Estimates, from a fitted model

# ML-estimated Debye characteristic temperature [kelvin]; ML-estimated isotropic shear modulus [GPa]
SrIn3Ir2Pt2: 210 44.4
Cd₀.₀₁Zn₀.₉₉SiAs₂: 350 44.7
Mn₂FeTa (#225): 380 97
NiSe₀.₉₃S₁.₀₇: 350 48.5
CrAgTe₂: 140 18.1
CeCo0.8Sb0.2Bi1.8: 190 33.7
Tl₆CuTe₀.₈W₁.₂O₁₀: 170 16.3
As2Ca3: 300 24.8